Machine-learning estimates, not calculations

ML-predicted HSE06 predicts that an Ag atom occupying a Hf site next to a Na atom at an interstitial site in monoclinic HfO2 has a binding energy (positive if they attract) (Ag_Hf(-2) + Na_i(+1) → Ag_Hf–Na_i(-1)) of 1.25 eV. surrogate HSE06 gives Sn on the Sc sublattice adjacent to a single Be atom replacing Sc in cubic Sc2O3 in Ia-3 a binding energy (positive if they attract) (Be_Sc(-1) + Sn_Sc(+1) → Be_Sc–Sn_Sc(0)) of 0.44 eV. estimated HSE06 gives a complex of a vacant Ga site and a missing In atom in InGaZnO4 in P2/m (an ordered alloy) a complex binding energy for total charge 0 of 1.03 eV. ML-estimated r2SCAN gives the 0 state of Fe_int in TiO2 (rutile) a migration barrier of 0.68 eV. ML-r2SCAN gives mobile interstitial Sb with charge +3 in θ-Al2O3 an activation energy for migration of 1.44 eV. ML-predicted DFT (r2SCAN) gives the vanadium–vacancy pair moving on the carbon sublattice in diamond-cubic C (charge state +1) a migration barrier of 7.81 eV. estimated HSE06 gives the first-neighbour pair formed by one Ga atom in place of a host O atom and S substituting for O in α-quartz SiO2 (remark: shallow levels aren't counted) a +1/0 level relative to the VBM of 3.82 eV. ML-HSE06 predicts that In on Ga's site next to interstitial O in wurtzite GaN in P63mc has a binding energy of the -2 complex of 0.16 eV. ML-predicted HSE06 gives Ba on In's site next to interstitial F in bixbyite In2O3 a complex binding energy for total charge -1 of 0.64 eV. ML-predicted HSE06 gives a single H interstitial directly beside the Hf-on-Si substitution in orthorhombic Si2N2O (remark: shallow levels aren't counted) a transition level for -1/-3 relative to the VBM of 6.61 eV. ML-estimated HSE06 predicts that C on Ga's site next to C on Ga's site in β-Ga2O3 has a complex binding energy, C_Ga(+1) + C_Ga(+2) → C_Ga–C_Ga(+3) of 0.87 eV. ML-estimated HSE06 predicts that Ca on Ga's site next to a vacancy of Ga in ZB GaAs has a complex binding energy for total charge 0 of 1.02 eV. estimated HSE06 gives Hf at a site normally held by Al and a single Ni interstitial on neighbouring sites in wurtzite AlN a pair binding energy (Hf_Al(+1) + Ni_i(0) → Hf_Al–Ni_i(+1)) of 0.37 eV. estimated HSE06 gives a nearest-neighbor pair of a Sr_Hf substitution and Al in place of one Hf atom in HfZrO4 in Pc (an ordered alloy) (remark: shallow levels aren't counted) a -1/-3 level, VBM-referenced of 1.85 eV. ML-predicted HSE06 predicts that the In_Y-Sb_Y complex in bixbyite Y2O3 (remark: shallow levels aren't counted) has a location of ε(0/-2) above the valence band edge of 4.73 eV. ML-estimated HSE06 gives a V_Mo vacancy paired with an extra, interstitial Li atom in bulk 2H-MoS2 a stabilization energy of the pair in v_Mo(-2) + Li_i(+1) → v_Mo–Li_i(-1) of 1.33 eV.